Calculated results with some random noise added

Compound & Space group & System & Method & Remark & Result \\
\hline
sinoite (Si$_{2}$N$_{2}$O) & - & C substituting for N (C$_{\mathrm{N}}$) & approximate HSE06 & - & trap level E$_{t}$ − E$_{v}$ (-/0) 2.43 eV \\
wurtzite GaN & - & H–H complex (H$_{\mathrm{i}}$–H$_{\mathrm{i}}$) & approximate HSE06 & - & association energy for E$_{F}$ at the VBM (positive if bound) -0.27 eV \\
bixbyite In$_{2}$O$_{3}$ & Ia$\bar{3}$ & Mo substituting for In (Mo$_{\mathrm{In}}$) & approximate HSE06 & - & trap level E$_{t}$ − E$_{v}$ (2+/3+) 1.59 eV \\
HfO$_{2}$ & Pca2$_{1}$ & C–C complex (C$_{\mathrm{O}}$–C$_{\mathrm{O}}$) & approximate HSE06 & a level of C_O–C_O may be missing & trap depth E$_{c}$ − E$_{t}$ (0/+) 2.75 eV \\
diamond cubic Si & Fd-3m & Bi on Si's site next to interstitial N & approximate HSE06 & - & association energy for (Bi$_{\mathrm{Si}}$-N$_{\mathrm{i}}$)$^{•}$ formed from Bi$_{\mathrm{Si}}^{•}$ + N$_{\mathrm{i}}^{×}$ (positive if bound) 0.57 eV \\
alpha-quartz SiO$_{2}$ & - & vacancy–C complex (v$_{\mathrm{O}}$–C$_{\mathrm{Si}}$) & approximate HSE06 & C_Si–v_O(0) may not be converged; C_Si–v_O(0) has rearranged away from the named sites & association energy for E$_{F}$ at midgap (positive if bound) 0.83 eV \\
alpha-Al$_{2}$O$_{3}$ & - & Zr–Cl complex (Zr$_{\mathrm{Al}}$–Cl$_{\mathrm{O}}$) & approximate HSE06 & - & association energy for (Cl$_{\mathrm{O}}$-Zr$_{\mathrm{Al}}$)$^{×}$ formed from Cl$_{\mathrm{O}}^{•}$ + Zr$_{\mathrm{Al}}$′ (positive if bound) 1.14 eV \\
WC-type TaN & - & diffusion of the Cr$_{\mathrm{Ta}}$-v$_{\mathrm{Ta}}$ complex & approximate r2SCAN & - & migration energy for two-dimensional diffusion in the (0 0 1) plane 2.98 eV \\
monoclinic ZrO2 & P21/c & Si on Zr's site next to interstitial O & approximate HSE06 & the host may rearrange around Si_Zr–O_i(+2) & association energy for Fermi level at the host's own trapped hole's level (positive if bound) 0.42 eV \\
hexagonal La$_{2}$O$_{3}$ & - & diffusion of the Ca$_{\mathrm{La}}$-v$_{\mathrm{La}}$ complex, q=-4 & approximate r2SCAN & The guest and the vacancy have formal charges of one sign, so they may repel, and be kept together only by the definition & migration energy for two-dimensional diffusion in the (0 0 1) plane 1.48 eV \\
hexagonal BN & - & O–N complex (O$_{\mathrm{N}}$–N$_{\mathrm{B}}$) & approximate HSE06 & - & association energy for (N$_{\mathrm{B}}$-O$_{\mathrm{N}}$)$^{•}$ formed from N$_{\mathrm{B}}^{×}$ + O$_{\mathrm{N}}^{•}$ (positive if bound) 0.87 eV \\
zinc-blende InP & F$\bar{4}$3m & vacancy–O complex (v$_{\mathrm{In}}$–O$_{\mathrm{P}}$) & approximate HSE06 & O_P–v_In can rearrange into a lower defect & trap depth E$_{c}$ − E$_{t}$ (2-/-) 0.31 eV \\
wurtzite AlN & P6$_{3}$mc & Zn–Li complex (Zn$_{\mathrm{Al}}$–Li$_{\mathrm{Al}}$) & approximate HSE06 & - & association energy for E$_{F}$ at the VBM (positive if bound) -0.13 eV \\
beta-Ga$_{2}$O$_{3}$ & C2/m & S–Li complex (S$_{\mathrm{O}}$–Li$_{\mathrm{Ga}}$) & approximate HSE06 & Li_Ga–S_O(+6) may not be converged; Li_Ga–S_O(+4) has rearranged away from the named sites & trap level E$_{t}$ − E$_{v}$ (4+/6+) 0.62 eV \\
CuAu-I ordered GaInAs$_{2}$ & P$\bar{4}$m2 & vacancy–Be complex (v$_{\mathrm{In}}$–Be$_{\mathrm{Ga}}$), an ordered alloy & approximate HSE06 & Be_Ga–v_In(0) can rearrange into a lower defect; the host may rearrange around Be_Ga–v_In(0); Be_Ga–v_In can rearrange into a lower defect; v_In can rearrange into a lower defect & association energy for E$_{F}$ at midgap (positive if bound) 0.42 eV \\
rutile SnO$_{2}$ & P4$_{2}$/mnm & vacancy–Nb complex (v$_{\mathrm{Sn}}$–Nb$_{\mathrm{Sn}}$) & approximate HSE06 & Nb_Sn–v_Sn(+1) can rearrange into a lower defect; the host may rearrange around Nb_Sn–v_Sn(+1); the host may rearrange around Nb_Sn–v_Sn(0); Nb_Sn–v_Sn can rearrange into a lower defect & trap level E$_{t}$ − E$_{v}$ (0/+) 1.33 eV \\
C & Fd$\bar{3}$m & Sn–Ge complex (Sn$_{\mathrm{C}}$–Ge$_{\mathrm{C}}$) & approximate HSE06 & Ge_C–Sn_C(0) may not be converged & association energy for (Ge$_{\mathrm{C}}$-Sn$_{\mathrm{C}}$)$^{×}$ formed from Ge$_{\mathrm{C}}^{×}$ + Sn$_{\mathrm{C}}^{×}$ (positive if bound) -4.01 eV \\
garnet Al$_{5}$Y$_{3}$O$_{12}$ & - & diffusion of interstitial Cl, q=+1 & approximate r2SCAN & - & migration barrier in all three dimensions 1.07 eV \\
rhombohedral perovskite AlLaO$_{3}$ & - & H–Sr complex (H$_{\mathrm{i}}$–Sr$_{\mathrm{La}}$) & approximate HSE06 & - & association energy for (Sr$_{\mathrm{La}}$-H$_{\mathrm{i}}$)$^{×}$ formed from Sr$_{\mathrm{La}}$′ + H$_{\mathrm{i}}^{•}$ (positive if bound) 0.24 eV \\
bulk 2H-MoS$_{2}$ & - & diffusion of interstitial Cl, q=-1 & approximate HSE06 & r2SCAN's barrier changed by -0.26 eV from the smaller supercell to the larger, so it may not be converged in the cell's size & migration energy for two-dimensional diffusion in the (0 0 1) plane 0.79 eV \\
periclase (MgO) & - & vacancy–Ti complex (v$_{\mathrm{Mg}}$–Ti$_{\mathrm{Mg}}$) & approximate HSE06 & - & trap depth E$_{c}$ − E$_{t}$ (0/+) 6.14 eV \\
4H-SiC & P63mc & Ga on Si's site next to P on Si's site & approximate HSE06 & - & association energy for neutral defects (positive if bound) 3.03 eV \\
rutile GeO$_{2}$ & P4$_{2}$/mnm & vacancy–As complex (v$_{\mathrm{Ge}}$–As$_{\mathrm{Ge}}$) & approximate HSE06 & the host may rearrange around As_Ge–v_Ge(0); As_Ge–v_Ge can rearrange into a lower defect; v_Ge(0) can rearrange into a lower defect; the host may rearrange around v_Ge(0); v_Ge can rearrange into a lower defect & association energy for neutral defects (positive if bound) 2.78 eV \\
zircon-type HfSiO$_{4}$ & - & F–Al complex (F$_{\mathrm{O}}$–Al$_{\mathrm{Si}}$) & approximate HSE06 & - & trap level E$_{t}$ − E$_{v}$ (0/+) 0.35 eV \\